Crystal & Space group & Case & Functional & Remark & Result \\
\hline
hexagonal intermetallic Hf₂CuAl₃ & P6₃/mmc & (112̄0) surface plane & ML-r²SCAN & - & work function 4.29 eV \\
TcSi & Cmcm & (001) surface & ML-r²SCAN & - & work function 4.37 eV \\
monoclinic AgNbS₆ (silver niobium sulfide) & Cc & - & ML-r²SCAN & without LO-TO splitting & highest-frequency Γ mode without LO–TO splitting 537 cm-1 \\
triclinic CuB₂S₄O₁₆ & P1̄ & - & ML-HSE & - & enthalpy of formation -1.48 eV/atom \\
amorphous SiO2/HfO2 with an oxide layer of 50% Al and 50% Ba & - & - & ML-r²SCAN & a learned potential made the glass; this method failed a lab check; the HfO2 is largely crystalline & threshold voltage shift -0.737 V \\
C6H2N6O2 & P21/c & - & ML-r²SCAN & - & effective mass of electrons 6.6 m_e \\
Fd-3m ZnFe2O4(100) on I4/mmm Ca4As2O(101) & - & - & ML-r2SCAN+rVV10 with HSE06 band edges & - & band offset VBM(film) − VBM(substrate) -1.79 eV \\
C15 NdMg₂ (111)/orthorhombic Hf₃AlN (001) interface & - & - & ML-r2SCAN+rVV10 & this method failed a lab check & work per unit area to separate the interface into two free surfaces 2.34 J/m² \\
(CaO)₀.₇₂(WO₃)₀.₁₇(TiO₂)₀.₁₁ glass & - & - & ML-r2SCAN with HSE06's shift & a learned potential made the glass; this method failed a lab check & predicted Tauc gap 4.48 eV \\
(WO₃)₀.₉₅₃(B₂O₃)₀.₀₄₇ glass & - & - & ML-r2SCAN+rVV10 & a learned potential made the glass & ΔEf -2.21 eV/atom \\
MnZn8Ag4Au4 & Cm & (001) surface & ML-r²SCAN & - & γ_surf 0.93 J/m² \\
V3InGaFePC & Cmm2 & - & ML-r²SCAN & - & predicted band-gap energy 0.00 eV \\
Li2Al2CrMo3O16 & P312 & - & ML-r²SCAN & without LO-TO splitting & highest-frequency Γ mode without LO–TO splitting 1028 cm-1 \\
cubic K₄Ac₃AlO₈ (potassium actinium aluminum oxide) & Fd3̄m & (111) surface plane & ML-RPBE & - & E_ads(H) from RPBE -0.45 eV \\
(La₂O₃)₀.₃₁₂(SiO₂)₀.₅₅₁(Y₂O₃)₀.₁₃₈ glass & - & - & an ML model of a learned potential & - & mass density (ρ) 4.83 g/cm³ \\
cubic Zr₃Sn₃W₂Se₆O₈ & F4̄3m & Sn on the O site & ML-r2SCAN+rVV10 with HSE06 band edges & further charges may be stable & (+/0) thermodynamic transition level above the valence band edge 0.61 eV \\
cubic calcium selenide & Fm3̄m & - & ML-HSE06, on the structure from r2SCAN+rVV10 & - & high-frequency dielectric constant (HSE06) 5.01 \\
monoclinic C₆H₁₃CdNO₉ & P2₁ & O vacancy defect & ML-HSE & further charges may be stable & (+/0) thermodynamic transition level above the valence band edge 1.83 eV \\
orthorhombic Nb₃Ge₇ (niobium germanide) & Cmmm & (010) surface plane & ML-RPBE & - & E_ads of CH₃ (RPBE) 0.75 eV \\
cubic Ag₂P (silver phosphide) & Fm3̄m & (111) surface plane & ML-r²SCAN & - & E_ads(H) from r2SCAN -0.20 eV \\
interface between a-Si₀.₅Y₀.₅O₁.₂₇N₀.₃₂ and GaN & - & - & ML-r2SCAN with hybrid band edges & a learned potential made the glass; this method failed a lab check & conduction band offset (CBO, the insulator relative to the semiconductor) 2.33 eV \\
trigonal SrMg₅U₂Ga₄Ir₆ & P3̄m1 & - & ML-r²SCAN & - & shear modulus 41.4 GPa \\
K2Ba3SnAs4 & Cm & - & ML-r2SCAN+rVV10 & without LO-TO splitting & highest-frequency Γ mode without LO–TO splitting 203 cm-1 \\
Mg (0001)/BaO-terminated BaZrO₃ (001) & - & - & ML-r2SCAN+rVV10 & this method failed a lab check & reversible work per unit area to separate the interface into two free surfaces 0.61 J/m² \\